1. β-In0.25Ga1.75O3/β-Al1.25In0.25Ga0.5O3 on β-Al0.25Ga1.75O3(001): an ML model of a dielectric-dependent hybrid with spin–orbit coupling (remark: this method failed a lab check) conduction band step from β-In0.25Ga1.75O3 to β-Al1.25In0.25Ga0.5O3 0.83 eV
2. amorphous Sr0.6Ta0.4O1.6 on 4H-SiC: ML-r2SCAN with hybrid band edges (remark: a learned potential made the glass; this method failed a lab check) conduction band discontinuity (Sr0.6Ta0.4O1.6 minus 4H-SiC) 0.02 eV
3. Ba2ZnGe2O7 (Cm): ML-HSE06 estimated VBM–CBM gap 4.92 eV
4. ZnFe2O6 (P21/c): ML-HSE06 electronic contribution to the dielectric constant 8.8
5. BAs(110)/Pd2B interface: ML-r2SCAN with HSE06 band edges (remark: this method failed a lab check) n-SBH 1.43 eV
6. Rh4SbSr3 (P63/mmc): ML-r2SCAN, quasi-harmonic to first order mean linear thermal expansion coefficient at 300 K from r2SCAN 12.5 ppm/°C
7. Sr6YFe(BO3)6 (R-3), Sr and Y on each other's sites, charge: 0: ML-r²SCAN energy required to interchange two atoms on nearby lattice sites 0.96 eV
8. monolayer GeSe on Pd(110): ML-r2SCAN+rVV10 with HSE06 band edges (remark: this method failed a lab check) n-SBH 1.00 eV